Machine-learning estimates, not calculations

Within ML-estimated r²SCAN, Co migration by the interstitial mechanism in ZnO [P63mc] (wurtzite, charge +1) is found to have a migration barrier of 0.69 eV. Within surrogate r²SCAN, interstitial Ga diffusion in silicon (Si) [Fd-3m] (diamond-cubic, q=-1) is found to have a migration barrier of 0.9 eV. Within ML-r²SCAN, interstitial Ru diffusion in cadmium telluride (CdTe) [F-43m] (zinc-blende, q=+3) is found to have a migration barrier of 0.99 eV. Migration of the C_{O}–V_{O} pair in zirconium dioxide (ZrO2) [P21/c] (monoclinic, q=-2) was studied in surrogate r²SCAN, where its migration barrier equals 2.83 eV.